Formula	Symmetry	Functional	Result
La₈Sc₇HfO₂₄	#2	ML-r2SCAN meta-GGA	bulk resistivity times mean free path along the axis where the product is largest 114 ×10⁻¹⁶ Ω m²
CaMnMoO₆	#163	ML-r²SCAN+U	universal anisotropy factor AU 1.2